# Machine-learning estimates for known or invented materials

We ran ML-DFT-r2SCAN on Cd3SnO3 in P2/m, no. 10 and found that its enthalpy of formation is -1.1 eV per atom.